| Formula | Symmetry | Functional | Remark | Predicted direct gap E_g,dir with spin-orbit coupling included [eV] |
|---|---|---|---|---|
| LaBi2Te3AuS2 | P-1, triclinic | ML-r²SCAN+rVV10 | - | 0.4 |
| MoO5Se | Cc, monoclinic | ML-HSE06 | - | 3.4 |
| Hf2Y2O5S2 | I4/mmm, tetragonal | ML-HSE06 | - | 3.5 |
| Ga3In5Er2F30 | P-1, triclinic | ML-r2SCAN | 4f levels left out | 5.4 |
| Na2Al2HfSe6 | C2/m | ML-r²SCAN+rVV10 | - | 1.9 |
| potassium tetraperoxotantalate (K3Ta(O2)4) | I-42m, tetragonal | ML-HSE06 | - | 5.5 |
| InPH2Cl8 | C2/m | ML-HSE06 | - | 3.9 |
| KScSe2O8 | P-3, trigonal | ML-HSE06 | - | 6.2 |
| BiAs3Se6 | P2_1/m, monoclinic | ML-HSE06 | - | 0.9 |
| YF3 | Pm-3m | ML-HSE06 | - | 9.1 |
| Cs2Te3 | Pnma, orthorhombic | ML-r²SCAN+rVV10 | - | 1.0 |
| CuPS3 | Pnma, orthorhombic | ML-HSE06 | - | 2.3 |
| MnCa4Se5 | P2_1, monoclinic | ML-HSE06 | - | 3.0 |
| Cs3Ba2Cd4Pb4Au3 | P3 | ML-HSE06 | - | 0.6 |
| ThCaK2Se4 | P2/m, monoclinic | ML-HSE06 | - | 2.7 |
| Cu2SrGeS4 | I222, orthorhombic | ML-r²SCAN+rVV10 | - | 0.8 |
| LaLi2RbSi3Sb5 | P-3m1, trigonal | ML-HSE06 | - | 1.0 |
| GaSnLiF6 | P312, trigonal | ML-HSE06 | - | 5.4 |
| LaSeBr | P21/c | ML-r²SCAN+rVV10 | - | 2.6 |
| C11H16N2O2SiRu | P-1, triclinic | ML-HSE06 | - | 4.0 |
| AgCdAlF6 | P-31c | ML-HSE06 | - | 4.1 |
| NdRbSe4 | P4/nbm, tetragonal | ML-HSE06 | 4f levels left out | 2.1 |
| Zn5O10As2 | P-1, triclinic | ML-HSE06 | - | 3.6 |
| TcNa2O4F | I4_1/amd, tetragonal | ML-HSE06 | - | 4.8 |